Predictions of a model fitted to DFT for known or invented materials (not calculations)

Se in Ag at 800 K was studied in ML-r²SCAN, where its Gibbs free energy of grain boundary segregation equals -0.31 eV.